Estimated by a model fitted to DFT

When TlF(100) [Pbcm] on top of LuN(100) [Fm3̄m] is calculated with ML-r2SCAN+rVV10, the work of separation W_sep is 0.61 J/m².
When YbIn(110) [Pm3̄m] on top of ZnAs₂(100) [P2₁/c] is calculated with ML-r2SCAN+rVV10 (remark: this method failed a lab check: work of separation), the work of separation W_sep is 1.34 J/m².